Estimates for ideal, clean interfaces

trigonal CaI₂(0001) with a cubic ScPd₃(100) overlayer was studied in estimated r2SCAN+rVV10 (remark: this method failed a lab check: work of separation), where its work of separation equals 0.56 J/m2. cubic CaSe(100) with a cubic SiGe(110) overlayer was studied in estimated r2SCAN+rVV10, where its work of separation equals 0.46 J/m2. Within estimated r2SCAN+rVV10, Pm-3m ZrRh3(110) on P4/mbm V3B2(100) is found to have a work of separation of 5.79 J/m2. Within estimated r2SCAN+rVV10, monoclinic CoGe(100) with a hexagonal NiAs(10-11) overlayer is found to have a work of separation of 2.38 J/m2.